Machine-learning estimates, not calculations

[ML-HSE06] diamond cubic Si (Fd-3m), nearest-neighbor pair of substitutional yttrium on the silicon sublattice and substitutional boron on the silicon sublattice: binding energy of the pair in charge state -1 = 0.61 eV